Estimates, from a fitted model

For each compound: ML-estimated heat of formation [eV/atom]; ML-estimated maximum zone-centre phonon frequency [THz]; ML-estimated bulk modulus [gigapascals]; ML-estimated fusion temperature [kelvins]
Fe(SF$_{6}$)F: -2.01, 26.8, 15.0, 399
Pd$_{0.89}$W$_{0.11}$: -0.09, 6.56, 210, 1622
Ge$_{5}$H$_{7}$O$_{2}$Tl: -0.28, 57.7, 17.9, 494
ScF$_{2}$ (Fm$\bar{3}$m): -3.69, 12.7, 92, 1421
Ag$_{0.1}$Te$_{0.9}$: 0.00, 4.65, 28.5, 673
YCd$_{2}$Cu$_{9}$ (R$\bar{3}$m): -0.12, 7.69, 113, 1185
NdGe₃Rh: -0.76, 8.23, 103, 1488
MgSe2: -0.99, 8.74, 58, 1217
CaCsO$_{4}$Ta: -3.04, 24.9, 64, 1709
NaMgN (F-43m): -0.54, 13.8, 78, 1354
Cr2Se5: -0.54, 8.72, 46.1, 1082
Cu$_{3}$I: -0.09, 6.50, 47.2, 1044
C$_{3}$S: 0.29, 59.8, 17.7, 780
NaTeO$_{3}$: -1.48, 22.4, 65, 1109
V3O: -1.10, 15.4, 220, 1982
PTi$_{2}$O$_{6}$: -3.02, 34.0, 109, 1621